Task: estimate the ML-r²SCAN result for Ni and Mn on each other's sites in Mn3Ni (Pm-3m) (charge: 0).
Answer: energy to exchange two nearby atoms 0.24 eV

Q: What does ML-r²SCAN give for one copper and one tin atom with their lattice sites swapped in cubic Cu2Sn2Te5Pd (#221) (charge: 0)?
A: The energy to exchange two nearby atoms is 0.73 eV.

Task: estimate the ML-r²SCAN result for one barium and one copper atom with their lattice sites swapped in orthorhombic BaCu2Tl4 (#70) (charge: 0).
Answer: energy to exchange two nearby atoms 2.50 eV

Task: estimate the ML-r²SCAN result for Ni and Ga on each other's sites in Ga3Ni20B6 (Fm-3m) (charge: 0).
Answer: energy to exchange two nearby atoms 1.29 eV

Q: What does ML-r²SCAN+U give for one manganese and one niobium atom with their lattice sites swapped in cubic MnNbF6 (#225) (charge: 0)?
A: The energy to exchange two nearby atoms is 2.05 eV.

Q: What does ML-r²SCAN give for Sr and Ti on each other's sites in Sr3Ti2O7 (Fmm2) (charge: 0)?
A: The energy to exchange two nearby atoms is 4.76 eV.

Q: What does ML-r²SCAN+U give for one molybdenum and one indium atom with their lattice sites swapped in orthorhombic In2MoO5 (#63) (charge: 0)?
A: The energy to exchange two nearby atoms is 0.36 eV.

Q: What does ML-r²SCAN give for one lithium and one tungsten atom with their lattice sites swapped in monoclinic Li2WO4 (#13) (charge: 0)?
A: The energy to exchange two nearby atoms is 3.14 eV.